{"compound": "La₃NBr₆", "space_group": "Pbca, #61", "method": "ML-HSE06 with spin-orbit coupling", "estimated bandgap energy [eV]": 4.31}
{"compound": "NaUPdPtSe₅", "space_group": "Cmcm, #63", "method": "ML-GW (G0W0@r2SCAN)", "estimated bandgap energy [eV]": 0.52}
{"compound": "Rb₈EuRhF₁₅", "space_group": "R3̄, #148", "method": "ML-HSE06", "estimated bandgap energy [eV]": 1.99}
{"compound": "YCoSb", "space_group": "F4̄3m, #216", "method": "ML-HSE06", "estimated bandgap energy [eV]": 0.00}
{"compound": "O₁₁H₁₀N₂", "space_group": "P1̄, #2", "method": "ML-HSE06", "estimated bandgap energy [eV]": 5.27}
{"compound": "C₇H₇N₅O₃", "space_group": "P1̄, #2", "method": "ML-DD-RSH-CAM with spin-orbit coupling", "estimated bandgap energy [eV]": 5.25}
{"compound": "BaAgPS4", "space_group": "I-4", "method": "ML-DD-r2SCANH with spin-orbit coupling", "estimated bandgap energy [eV]": 3.88}
{"compound": "Bi₂Sb₃In₃O₁₂", "space_group": "P1̄, #2", "method": "ML-HSE06", "estimated bandgap energy [eV]": 3.18}
{"compound": "BiAsS3", "space_group": "P21", "method": "ML-HSE06", "estimated bandgap energy [eV]": 1.96}
{"compound": "BiRhSbN6", "space_group": "P-1", "method": "ML-HSE06", "estimated bandgap energy [eV]": 0.07}
{"compound": "Sc₄Ti₄Fe₂Si₂O₂₁", "space_group": "P1̄, #2", "method": "ML-G0W0 with spin-orbit coupling", "estimated bandgap energy [eV]": 3.88}
{"compound": "FrBi₆AtAuO₁₄", "space_group": "P2/c, #13", "method": "ML-HSE06", "estimated bandgap energy [eV]": 1.16}
{"compound": "Ba₂Mg₉HgO₁₂", "space_group": "Cm, #8", "method": "ML-G0W0 with spin-orbit coupling", "estimated bandgap energy [eV]": 4.02}
{"compound": "RbBeSb", "space_group": "I4/mmm, #139", "method": "ML-HSE06", "estimated bandgap energy [eV]": 1.39}
{"compound": "YSb₄Te₄Ir₃Pt₃", "space_group": "P1, #1", "method": "ML-HSE06", "estimated bandgap energy [eV]": 0.07}
{"compound": "Gd₄GaTe₃", "space_group": "P2/c, #13", "method": "ML-HSE06", "estimated bandgap energy [eV]": 0.00}